Estimates, from a fitted model

Columns: ML-estimated band gap [eV]; ML-estimated Debye temperature [K]; ML-estimated enthalpy of formation ΔH_f [eV atom⁻¹]; ML-estimated thermal conductivity [W/m·K]
Ca2Mn2O7W 2.34, 444, -2.65, 2.05
LiYTe4O10 3.96, 284, -1.75, 1.17
FeHo3O6 2.92, 422, -3.38, 4.16
Y(InS2)3 1.27, 276, -1.14, 1.26
NaZn3.2Mg0.8As3 1.05, 264, -0.45, 1.75
S0.5O0.5 3.51, 205, -0.85, 4.33
CeH2N2 (P-3m1, No. 164) 2.63, 377, -0.94, 9.6
Al2NiTe4 0.86, 189, -0.50, 2.56
Zr3InRb6Se14 1.69, 166, -1.29, 0.56
Li0.192Hf0.008CdP2 1.71, 290, -0.25, 2.23
Cd0.15Hg0.85Se (F-43m) 0.48, 151, -0.29, 0.80
Pt0.8245Ir0.1455S2 0.86, 259, -0.40, 29.2
Ba1.95Ca0.05NiMoO6 2.20, 434, -2.52, 3.26
CdLaPO 1.97, 321, -1.99, 3.43
Cr4.5CsMn0.5S8 1.08, 313, -1.02, 1.62
Zn0.9Be0.1S (P63mc) 3.84, 359, -1.07, 5.9
Ba3Sn0.75Sc2.25Se8 (Pnma) 1.49, 225, -1.90, 0.70
CsCd4Ga4.75Al0.25Te12 1.69, 162, -0.54, 0.78
HS2Br2ClO4 3.40, 165, -0.74, 1.27
KAsS2O8 5.40, 304, -1.64, 1.99
AuBrO 1.30, 157, -0.10, 2.37
Na3Sr3As9PdO28 2.83, 362, -1.85, 2.42
CdGa1.92Al0.08O4 3.60, 441, -2.05, 6.3
ZrSr3K3P3O14 6.04, 418, -3.07, 1.39